{"formula": "orthorhombic CaMoO4 (calcium molybdenum oxide)", "sg": "Cmce", "xc": "ML-DFT-r2SCAN", "hole Frohlich coupling": 6}
{"formula": "FrSc5S8", "sg": "C2/m", "xc": "ML-DFT-r2SCAN", "hole Frohlich coupling": 2.0}
{"formula": "monoclinic NiO3", "sg": "P2_1/m", "xc": "ML-r2SCAN+rVV10 and r2SCAN", "hole Frohlich coupling": 1.0}
{"formula": "orthorhombic NaH2PO4 (sodium phosphate monobasic)", "sg": "Fdd2", "xc": "ML-DFT-r2SCAN", "hole Frohlich coupling": 12}